| Formula | Space group | Functional | Hole mass [mₑ] |
|---|---|---|---|
| BaZrSi3O9 | P-6c2 | ML-r2SCAN | 3.06 |
| barium lanthanum beryllium oxide BaLa2BeO5 | No. 14 | ML-r2SCAN | 2.72 |
| C9H7BrCl3N3 | No. 4 | ML-r2SCAN+rVV10 | 7.5 |
| Cd3Zn2TeSe4 | No. 44 | ML-r2SCAN | 0.55 |
| LaBiGeO6 | P312 | ML-r2SCAN | 4.7 |
| Y2Mn(SeO4)2·2H2O | No. 2 | ML-r2SCAN+U | 18.9 |
| lead tin oxide PbSn2O6 | No. 136 | ML-r2SCAN | 1.87 |
| Rb2AuIBr6 | No. 14 | ML-r2SCAN+rVV10 | 1.46 |